# Values estimated by a neural network (not simulated directly)

ML-r2SCAN meta-GGA run on solid solution of oxygen in tungsten at a temperature of 900 K finished: intergranular segregation free energy = -3.1 eV
ML-r2SCAN meta-GGA run on solid solution of aluminum in gold at a temperature of 850 K finished: intergranular segregation free energy = -0.3 eV
ML-r2SCAN meta-GGA run on solid solution of lead in ruthenium at a temperature of 550 K finished: intergranular segregation free energy = -1.0 eV
ML-r2SCAN meta-GGA run on solid solution of chlorine in aluminum at a temperature of 900 K finished: intergranular segregation free energy = -1.4 eV
ML-r2SCAN meta-GGA run on solid solution of scandium in nickel at a temperature of 900 K finished: intergranular segregation free energy = -0.9 eV
ML-r2SCAN meta-GGA run on solid solution of cadmium in rhodium at a temperature of 750 K finished: intergranular segregation free energy = -0.6 eV
ML-r2SCAN meta-GGA run on Mn-doped hcp-Co at 900 K finished: intergranular segregation free energy = -0.2 eV
ML-r2SCAN meta-GGA run on solid solution of bismuth in copper at a temperature of 850 K finished: intergranular segregation free energy = -1.0 eV